Machine-learning estimates, not calculations

ML-HSE06 run on monoclinic HfO2, Be_Hf-V_Hf pair finished: binding energy for all-neutral constituents = 1.62 eV